Estimated by a model fitted to DFT

Compound & Method & Remark & Work of separation [J/m²] \\
\hline
Ir(111)/Y$_3$GaO$_6$(110) & estimated r2SCAN+rVV10 & this method failed a lab check: work of separation & 1.27 \\
I4/mmm NbGa3(112) on P4/nmm Ta2Se(001) & estimated r2SCAN+rVV10 & - & 0.74 \\